Q: What does ML-r²SCAN give for YBi(LaO3)2 [No. 148]?
A: The effective mass of holes is 1.4 m_0.